a-SiAsSe (atomic ratio Si:As:Se = 5:11:84) by ML-r2SCAN+D3 (remark: a learned potential made the glass) => formation energy -0.01 eV/atom
a-La23.5Si17.7O35.3N23.5 by ML-r2SCAN meta-GGA (remark: a learned potential made the glass) => formation energy -2.58 eV/atom
a-Si20.9Al15.9Sc1.1O51.5N10.6 by ML-r2SCAN meta-GGA (remark: a learned potential made the glass) => formation energy -2.65 eV/atom
a-Si23.8Al7.2La2.5Y2.5O60.1N3.8 by ML-r2SCAN meta-GGA (remark: a learned potential made the glass) => formation energy -2.94 eV/atom
a-AsSbSe (atomic ratio As:Sb:Se = 65:5:30) by ML-r2SCAN+D3 (remark: a learned potential made the glass) => formation energy 0.05 eV/atom
amorphous Si10Ge90 by ML-r2SCAN+D3 (remark: a learned potential made the glass) => formation energy -0.19 eV/atom
a-Ta15.2Mg8.8Al9.2Si2.1O64.7 by ML-r2SCAN meta-GGA (remark: a learned potential made the glass) => formation energy -3.00 eV/atom
a-AsSbTeSe (atomic ratio As:Sb:Te:Se = 14:30:44:12) by ML-r2SCAN+D3 (remark: a learned potential made the glass) => formation energy 0.00 eV/atom